Surrogate-model predictions

Within ML-HSE06, Ag on Si's site next to Ga on Si's site in diamond cubic Si (space group Fd-3m) is found to have a pair binding energy (positive means attraction) for Ag(Si)⁰ + Ga(Si)⁻ ⇌ (Ag(Si)–Ga(Si))⁻ of 0.67 eV.

Within estimated r2SCAN, Ag migration by the interstitial mechanism in GeO2 (space group P3121) (α-quartz, charge 0) is found to have a migration barrier of 0.21 eV.

F substituting for O complexed with La substituting for Sc in cubic Sc₂O₃ was studied in surrogate HSE06 (remark: shallow levels aren't counted), where its ε(+/-) − Ev equals 5.13 eV.

Within ML-estimated HSE06, C substituting for Zr complexed with Cu at an interstitial site in monoclinic ordered Hf₀.₅Zr₀.₅O₂ (space group Pc, monoclinic) (an ordered alloy) is found to have a pair binding energy (positive means attraction) for C(Zr)⁺ + Cuᵢ²⁺ ⇌ (C(Zr)–Cuᵢ)³⁺ of 1.29 eV.

Sn substituting for In complexed with Cr at an interstitial site in bixbyite In₂O₃ (space group Ia3̄, cubic) was studied in ML-predicted HSE06 (remark: shallow levels aren't counted), where its ε(3+/2+) − Ev equals 1.8 eV.

Within ML-estimated HSE06, Cr migration by the interstitial mechanism in HfO2 (space group Pca21) (polar orthorhombic, charge +2) is found to have a migration barrier of 2.74 eV.

Diffusion of O-site C via O vacancies in corundum Al₂O₃ (q = +2) was studied in surrogate r2SCAN, where its migration barrier equals 2.58 eV.

Within ML-predicted HSE06, F at an interstitial site complexed with K at an interstitial site in diamond-cubic Ge is found to have a pair binding energy (positive means attraction) for EF at midgap of 0.58 eV.

Within ML-predicted HSE06, Ta substituting for Ga complexed with W substituting for Ga in β-Ga₂O₃ (space group C2/m, monoclinic) is found to have a pair binding energy (positive means attraction) for Ta(Ga)⁺ + W(Ga)⁺ ⇌ (Ta(Ga)–W(Ga))²⁺ of -0.1 eV.

Be substituting for Ga complexed with Sn substituting for In in monoclinic InGaZnO₄ (space group P2/m, monoclinic) (an ordered alloy) was studied in estimated HSE06, where its pair binding energy (positive means attraction) for Be(Ga)⁺ + Sn(In)⁺ ⇌ (Be(Ga)–Sn(In))²⁺ equals -0.21 eV.

Within ML-estimated r2SCAN, Sb migration by the interstitial mechanism in MoS2 (space group P63/mmc) (bulk 2H, charge +1) is found to have a migration barrier of 0.91 eV.

Within ML-predicted HSE06, As substituting for Si complexed with Cl substituting for Si in 3C-SiC (remark: shallow levels aren't counted) is found to have an ε(2+/+) − Ev of 1.63 eV.

An O monovacancy complexed with a Zr monovacancy in m-ZrO₂ was studied in ML-predicted HSE06, where its pair binding energy (positive means attraction) for neutral defects equals 5.96 eV.

Cl substituting for Se complexed with S substituting for Se in 2H-WSe₂ was studied in surrogate HSE06, where its pair binding energy (positive means attraction) for EF at the VBM equals 0.08 eV.

As substituting for Ga complexed with S substituting for N in wurtzite GaN (space group P6₃mc, hexagonal) was studied in estimated HSE06 (remark: shallow levels aren't counted), where its ε(3+/+) − Ev equals 1.58 eV.

Ag substituting for La complexed with C substituting for La in hexagonal La₂O₃ was studied in surrogate HSE06 (remark: shallow levels aren't counted), where its ε(2+/+) − Ev equals 0.62 eV.

Within surrogate HSE06, Al on Si's site next to interstitial vanadium (V, which isn't a vacancy) in HfSiO4 (space group I41/amd) is found to have a pair binding energy (positive means attraction) for Al(Si)⁻ + vanadiumᵢ²⁺ ⇌ (Al(Si)–vanadiumᵢ)⁺ of 1.19 eV.

As substituting for Si complexed with Mg substituting for Ge in zinc blende Si₀.₅Ge₀.₅ (space group F4̄3m, cubic) (an ordered alloy) was studied in ML-HSE06 (remark: shallow levels aren't counted), where its ε(+/-) − Ev equals 0.05 eV.

In on Zn's site next to Sr on Zn's site in wurtzite ZnO (space group P63mc) was studied in ML-predicted HSE06, where its pair binding energy (positive means attraction) for neutral defects equals -0.03 eV.

Within ML-HSE06, an As monovacancy complexed with Co at an interstitial site in zinc blende BAs is found to have a pair binding energy (positive means attraction) for V(As)⁻ + Coᵢ⁺ ⇌ (V(As)–Coᵢ)⁰ of 2.27 eV.

C substituting for N complexed with Sn substituting for Si in beta-Si₃N₄ (space group P6₃/m, hexagonal) was studied in ML-HSE06 (remark: shallow levels aren't counted), where its Ec − ε(-/3-) equals 0.88 eV.

Within estimated HSE06, Na substituting for Cu complexed with Cr at an interstitial site in cuprite Cu₂O (remark: shallow levels aren't counted) is found to have an ε(+/0) − Ev of 1.62 eV.

Within ML-estimated HSE06, Hf substituting for La complexed with Sc substituting for Al in rhombohedral perovskite LaAlO₃ (remark: shallow levels aren't counted) is found to have an ε(2+/+) − Ev of 0.13 eV.

Within surrogate HSE06, Hf substituting for Al complexed with In substituting for Al in wurtzite AlN is found to have a pair binding energy (positive means attraction) for EF at the VBM of -0.02 eV.